Surrogate-model predictions

Q: What does surrogate r2SCAN+rVV10 give for I4/m Nb5Se4(100) on Pnma Cr3C(001)?
A: The ideal work of separation is 2.17 J/m2.